Surrogate-model predictions for possibly hypothetical materials (not calculations)

We ran an ML model of the study of adsorption in HSE06 (starting from r2SCAN+rVV10's structures) on a (001)-oriented surface of monoclinic Li4C4As in P21/m and found that its ΔE_ads(CO) at the HSE06 level is -0.19 eV.
When the amorphous SiO2/HfO2 interface modified by an oxide layer of 50 at.% Mg and 50 at.% Ho on a cation basis is calculated with ML-r2SCAN meta-GGA (remark: a learned potential made the glass; this method failed a lab check; the HfO2 is largely crystalline), the threshold-voltage change (ΔVTH) is -0.335 V.
When a vacancy on the As sublattice in monoclinic Zn2As2S6 in C2/m is calculated with ML-r2SCAN+rVV10 with HSE06 band edges (remark: further charges may be stable), the charge-state transition level (+/0) referenced to the VBM is 1.40 eV.
We ran ML-r2SCAN meta-GGA on melt-quenched amorphous Si0.72Y0.28O1.86 (remark: a learned potential made the glass) and found that its estimated bandgap energy with band tails included is 4.74 eV.
We ran ML-r2SCAN meta-GGA on Zr4HfPd5 in P-1 and found that its estimated E_gap is 0.00 eV.
When K2PdCl4(111)/KCuO2(010) is calculated with ML-r2SCAN+rVV10 with HSE06 band edges, the ΔEv (K2PdCl4 relative to KCuO2) is -1.08 eV.
When orthorhombic CaAgCoF6 in Pmmm is calculated with ML-r2SCAN+U, the effective mass of holes is 7.3 m_0.
When the PbSnO3/Sr0.5Ca0.5Sn0.25Ti0.75O3 heterojunction grown on NaTaO3(001) is calculated with an ML model of a dielectric-dependent hybrid + spin-orbit coupling (remark: this method failed a lab check), the ΔEc (Sr0.5Ca0.5Sn0.25Ti0.75O3 relative to PbSnO3) is 0.05 eV.